Machine-learning estimates for materials that may not exist

* Hf3Pb2C2(0001) surface [R-3m, No. 166]: ML-r²SCAN vacuum work function 4.71 eV
* Zr2BiGa [R3m, No. 160]: ML-r²SCAN estimated E_gap 0.00 eV
* stack with a mixed oxide of carbon (50%) and tungsten (50%) between amorphous SiO2 and amorphous HfO2: ML-r²SCAN (remark: a learned potential made the glass; this method failed a lab check; the HfO2 is largely crystalline) shift in threshold voltage -0.342 V
* ScIn2AlO6 [R3, No. 146], native oxygen interstitial (O_{i}): ML-DD-RSH-CAM (remark: further charges may be stable) (+1/0) defect level above the top of the valence band 1.79 eV
* amorphous SiLaBON (27.6 at.% Si, 5 at.% La, 3.2 at.% B, 57.1 at.% O and 7.1 at.% N): ML-r2SCAN with HSE06's shift (remark: a learned potential made the glass; this method failed a lab check) estimated optical band gap E_g from the Tauc plot 5.93 eV
* K2MnAlAs2 [Ibam, No. 72]: ML-r2SCAN+rVV10 estimated E_gap 0.28 eV
* Sb(01-12) contact to single-layer GaSe: ML-r2SCAN+rVV10 with HSE06 band edges (remark: this method failed a lab check) Schottky barrier to the conduction band 0.86 eV
* CaO(110)/CuAu(101) interface: ML-r2SCAN+rVV10 with HSE06 band edges Schottky barrier to the conduction band 2.51 eV